These calculated values have been blurred a little, so none is exact.

At the approximate HSE level, the migration energy (E$_m$) for three-dimensional transport for $\mathrm{F_{i}}$ migration in zinc-blende GaP (q=-1) is 0.9 eV.
For the Nb–vacancy pair moving on the Hf sublattice in monoclinic HfO$_2$ (q=-3), we find the approximate r²SCAN migration barrier E$_m$ in the [0 0 1] direction to be about 3.11 eV.
For Ag migration by the interstitial mechanism in SnO (P4/nmm, tetragonal, charge +1), approximate r²SCAN gives the (0 0 1) in-plane migration barrier as 0.50 eV.
For $\mathrm{K_{i}}$ migration in diamond-cubic Ge (q=+1), approximate HSE gives the migration energy (E$_m$) for three-dimensional transport as 1.59 eV.
In the approximate r²SCAN description of Sb migration by the interstitial mechanism in GaN (P63mc, wurtzite, charge -1) (remark: In r2SCAN a form with the displaced host atom further from the guest, or the host further rearranged, lies up to 0.3 eV below the lowest compact form), the (0 0 1) in-plane migration barrier is 2.2 eV.
With the approximate HSE functional, the (0 0 1) in-plane migration barrier for Li migration by the vacancy mechanism in BeO (P63mc, wurtzite, on Be's site, paired with a vacancy of Be, charge -3) (remark: The guest and the vacancy have formal charges of one sign, so they may repel, and be kept together only by the definition) works out to 1.80 eV.
The approximate r²SCAN number for the migration energy (E$_m$) for three-dimensional transport of $\mathrm{Ru_{i}}$ migration in zinc-blende GaAs (q=0, unpaired electrons: 2) (remark: The search reached its limit of time before it had tried every likely hop, so a lower path is likelier than usual) is 1.02 eV.
